Learned estimates of DFT results (not first-principles results)

Task: estimate the ML-r²SCAN+U result for NiSi2O5 [P41212].
Answer: modulus of rigidity (G) 42.4 GPa

Q: What does ML-r²SCAN give for Cu2ZrCs2S6 [Cmcm, orthorhombic]?
A: The modulus of rigidity (G) is 12.7 GPa.

Task: estimate the ML-r²SCAN result for AgY2S [Cmcm, orthorhombic].
Answer: modulus of rigidity (G) 35.2 GPa

Task: estimate the ML-r²SCAN result for Cu3MgThYTe6 [P6_3/mmc, hexagonal].
Answer: modulus of rigidity (G) 21.7 GPa

Q: What does ML-r²SCAN give for Ca3Sc2SnS4 [Pmm2]?
A: The modulus of rigidity (G) is 41.0 GPa.

Task: estimate the ML-r²SCAN result for AlIr2Fe2 [Pnma, orthorhombic].
Answer: modulus of rigidity (G) 87 GPa

Q: What does ML-r²SCAN+rVV10 give for CoEr8Eu7Te16 [R-3m, rhombohedral]?
A: The modulus of rigidity (G) is 31.2 GPa.

Q: What does ML-r²SCAN give for Rh9Sr2Te6 [P6/mmm, hexagonal]?
A: The modulus of rigidity (G) is 42.1 GPa.

Q: What does ML-r²SCAN give for Ga3ZnY [I4mm, tetragonal]?
A: The modulus of rigidity (G) is 34.0 GPa.

Task: estimate the ML-r²SCAN+U+rVV10 result for Ga5Li3Cs2O10 [P2_1/m, monoclinic].
Answer: modulus of rigidity (G) 41.5 GPa

Task: estimate the ML-r²SCAN result for Y2PtGeH [Amm2].
Answer: modulus of rigidity (G) 53 GPa

Q: What does ML-r²SCAN give for ScAgSi3 [Cmmm]?
A: The modulus of rigidity (G) is 48.4 GPa.

Task: estimate the ML-r²SCAN+rVV10 result for Al(Sc2H2Cl9)2·4H2O [P2_1/c, monoclinic].
Answer: modulus of rigidity (G) 7.6 GPa

Task: estimate the ML-r²SCAN+U result for NbSrBaO4 [I4mm, tetragonal].
Answer: modulus of rigidity (G) 60 GPa

Task: estimate the ML-r²SCAN+rVV10 result for In8O8ICl3F4 [Imm2, orthorhombic].
Answer: modulus of rigidity (G) 24.9 GPa

Q: What does ML-r²SCAN give for IrRuTi3 [I4mm, tetragonal]?
A: The modulus of rigidity (G) is 103 GPa.